ML estimates for materials that may not exist:

When Ag and Ga on each other's sites in AgGa4Al4 (space group P-1) (charge: 0) is calculated with ML-DFT (r2SCAN), the ΔE for site exchange of a nearby atom pair is -0.1 eV.

We ran ML-DFT (r2SCAN) on AlCrGa2S6 (space group C2/c, #15) (remark: without LO-TO splitting) and found that its top zone-centre optical mode is 422 cm-1.

When Mg migration by the vacancy mechanism in MgHfO3 (space group Pnma) (charge: 2, path: the easiest) is calculated with ML-HSE06 on a learned potential's paths, the migration energy is 2.5 eV.

When a (111) slab of Ge3MgO (space group Pm-3m, #221) is calculated with ML-DFT (r2SCAN), the work function Φ is 4.5 eV.

When Ta as a dilute alloying solute in Zr (space group P63/mmc, #194) is calculated with ML-DFT (r2SCAN), the solution energy relative to the elemental solute is 0.7 eV.

We ran ML-r2SCAN+rVV10 on Cmmm Ta5B6(010) on Pna21 ZnSiN2(010) (remark: this method failed a lab check) and found that its work of separation per unit area is 3.0 J/m².

We ran ML-DFT (PBEsol) on ZrIr2 (space group P-3) and found that its intrinsic resistivity at 300 K is 63 μΩ·cm.

We ran ML-DFT (r2SCAN) on Ta3Ru deposited on a-Al2O3, with 4.5 interfacial O atoms per nm² (remark: a learned potential made the glass; this method failed a lab check) and found that its effective work function is 4.2 eV.

When a-Ge0.6S0.31Si0.09 is calculated with ML-r2SCAN+D3 (remark: a learned potential made the glass), the energy of formation is -0.1 eV per atom.

When a (001) slab of FeO6Sr2Y (space group P21/c, #14) is calculated with ML-DFT (r2SCAN), the surface energy per unit area is 1.1 J/m².

We ran ML-DD-RSH-CAM on an As vacancy defect in As4BeGe2Mg (space group I-4, #82) (remark: further charges may be stable) and found that its (+/0) donor level above the valence band is 0.3 eV.

When the (110) surface of ZrTi3 (space group Fm-3m) is calculated with ML-DFT (r2SCAN), the work function Φ is 4.1 eV.

When Y3ScBiTeSe2 (space group P2/m) is calculated with ML-r2SCAN+rVV10, the modulus of elasticity in shear is 40 GPa.

When a Se antisite on the Ga site in CdGa2Se2 (space group R-3m, #166) (in the growth environment that most promotes this defect) is calculated with ML-r2SCAN+rVV10 with HSE06 band edges (remark: further charges may be stable), the ΔH_f (E_F = E_VBM + E_g/2) is 1.9 eV.

We ran ML-DFT (r2SCAN) on a PdSn4/InP(001) Schottky contact and found that its interfacial energy per unit area (γ_int) is 0.6 J/m².

We ran ML-r2SCAN+rVV10 on C11H17NO (space group C2, #5) and found that its electron band mass is 5 m₀.